Estimates for ideal, clean interfaces

With estimated r²SCAN+rVV10, we obtain for R3m ZrCl2(0001) on R-3m BaTiF6(01-12) a work of separation (WoS) of 0.23 J m⁻².

With estimated r²SCAN+rVV10, we obtain for a film of AlB2-type YbSi2(10-11) on orthorhombic CsCuO(110) (remark: this method failed a lab check: work of separation) a work of separation (WoS) of 0.37 J m⁻².

With estimated r²SCAN+rVV10, we obtain for a film of tetragonal Nb4N5(100) on orthorhombic WTe2(001) a work of separation (WoS) of 0.86 J m⁻².

Calculations on a film of orthorhombic TiSi(001) on tetragonal RbN3(100) with estimated r²SCAN+rVV10 (remark: this method failed a lab check: work of separation) yield a work of separation (WoS) of 1.14 J m⁻².

With estimated r²SCAN+rVV10, we obtain for a film of hexagonal Mg(10-11) on β-Li3Sb(111) (remark: this method failed a lab check: work of separation) a work of separation (WoS) of 0.6 J m⁻².

Calculations on P63/mcm Zr5Si3(0001) on P21/m Zn3Mo2O9(001) with estimated r²SCAN+rVV10 (remark: this method failed a lab check: work of separation) yield a work of separation (WoS) of 3.3 J m⁻².

With estimated r²SCAN+rVV10, we obtain for Fm-3m LiBr(100) on F-43m AlP(100) a work of separation (WoS) of 0.69 J m⁻².

With estimated r²SCAN+rVV10, we obtain for a film of monoclinic Nb2Se(001) on cubic HfRu(100) a work of separation (WoS) of 2.9 J m⁻².